Estimated by a model fitted to DFT

{"compound": "P4/mmm TiAlN2(001) [rock salt (100)] on I4/mmm TiAl3(001)", "method": "ML-predicted r²SCAN+rVV10", "work of separation [J/m²]": 2.8}
{"compound": "Fd-3m MgSc2S4(110) on Fm-3m K2S(110)", "method": "ML-predicted r²SCAN+rVV10", "work of separation [J/m²]": 0.7}
{"compound": "HoS (100)/TlInS2 (10-10) junction", "method": "ML-predicted r²SCAN+rVV10", "remark": "this method failed a lab check: work of separation", "work of separation [J/m²]": 1}
{"compound": "Ta2C (0001)/YAg (111) junction", "method": "ML-predicted r²SCAN+rVV10", "work of separation [J/m²]": 3.4}
{"compound": "F-43m VFeSb(110) on Fm-3m CaO(100)", "method": "ML-predicted r²SCAN+rVV10", "work of separation [J/m²]": 0.8}
{"compound": "Fm-3m HfC(100) on Fd-3m LuIr2(100)", "method": "ML-predicted r²SCAN+rVV10", "work of separation [J/m²]": 3.1}
{"compound": "Fd-3m Ti2C(100) on I4/mmm Y2BiO2(001)", "method": "ML-predicted r²SCAN+rVV10", "work of separation [J/m²]": 2}
{"compound": "fcc Co (100)/Al (110) junction", "method": "ML-predicted r²SCAN+rVV10", "work of separation [J/m²]": 3.9}
{"compound": "TiRe (111)/HfGeTe4 (010) junction", "method": "ML-predicted r²SCAN+rVV10", "remark": "this method failed a lab check: work of separation", "work of separation [J/m²]": 2.2}
{"compound": "orthorhombic BaTiO3 (010)/UO3 (100) junction", "method": "ML-predicted r²SCAN+rVV10", "work of separation [J/m²]": 1.6}
{"compound": "InI (001)/PbSe (100) junction", "method": "ML-predicted r²SCAN+rVV10", "work of separation [J/m²]": 0.3}
{"compound": "Im-3m Na(100) on P63/mmc YSF(10-10)", "method": "ML-predicted r²SCAN+rVV10", "remark": "this method failed a lab check: work of separation", "work of separation [J/m²]": 0.6}